{"formula": "HoThPaO₆", "sg": "Pm-3m", "case": "vacancy-mediated holmium self-diffusion, ion charge: 3, path: the easiest", "xc": "ML-r²SCAN on a learned potential's paths", "migration energy [eV]": 3.5}
{"formula": "P63/mcm Ti5Si3(10-11) on Pm-3m TlCl(110)", "xc": "ML-r²SCAN+rVV10", "remark": "this method failed a lab check", "W_sep [J m⁻²]": 1.6}
{"formula": "Si₁₀H₁₆Ag₂F₄N₄", "sg": "P2₁/c", "xc": "ML-r²SCAN+rVV10", "heat of formation [eV atom⁻¹]": -0.7}
{"formula": "Fm-3m Ag(111) on Pnma CaTiO3(100)", "xc": "ML-r²SCAN+rVV10", "remark": "this method failed a lab check", "W_sep [J m⁻²]": 0.7}
{"formula": "NdCo₃V₄O₁₂", "sg": "Im-3", "case": "neutral missing oxygen atom (Va_O), O-rich", "xc": "ML-DFT (r2SCAN)", "defect formation enthalpy ΔH_f [eV]": 4.7}
{"formula": "Cs₈PdF₆", "sg": "I4/mmm", "case": "(213) surface plane", "xc": "ML-r²SCAN+rVV10", "surface energy γ [J m⁻²]": 0.3}
{"formula": "a-Al₀.₆₅Sr₀.₂₂Hf₀.₁₃O₀.₅₅N₀.₆", "xc": "ML-r²SCAN+rVV10", "remark": "a learned potential made the glass", "Young's modulus E [GPa]": 132}
{"formula": "Li₂CoSnO₄", "sg": "C2", "xc": "ML-DFT (r2SCAN)", "effective mass (holes) [m0]": 7}
{"formula": "P2/c ScNbO4(010) on Pnma Ca2SiO4(100)", "xc": "ML-r²SCAN+rVV10 with HSE06 band edges", "valence band step from Ca₂SiO₄ to ScNbO₄ [eV]": -0.3}
{"formula": "a-Si₅Sb₄₂Te₄₇S₆ (at.%)", "xc": "ML-r²SCAN with HSE06's shift", "remark": "a learned potential made the glass; this method failed a lab check", "predicted Tauc gap [eV]": 0.7}
{"formula": "amorphous Si65Ca35 oxynitride with 79% N", "xc": "ML-DFT (r2SCAN)", "remark": "a learned potential made the glass", "total dielectric constant (electronic + ionic)": 11}
{"formula": "BiZnF₅", "sg": "P2₁/c", "xc": "ML-DFT (r2SCAN)", "CBM effective mass [m0]": 1.0}
{"formula": "LiGa(SeO₃)₂", "sg": "I-42d", "case": "at 300 K", "xc": "ML-DFT (r2SCAN)", "κ_L (isotopically pure) [W/mK]": 3}
{"formula": "Ba₈Cr₇TeO₃₂", "sg": "P1", "xc": "ML-DFT (r2SCAN)", "shear modulus of elasticity [GPa]": 20}
{"formula": "Pa₂WO₈", "sg": "C2/m", "xc": "ML-DFT (r2SCAN)", "predicted bandgap [eV]": 2.7}
{"formula": "β-Ga₂O₃ (100)/Hf₅Ge₃ interface", "xc": "ML-DFT (r2SCAN)", "interface energy E_int [J m⁻²]": -2.5}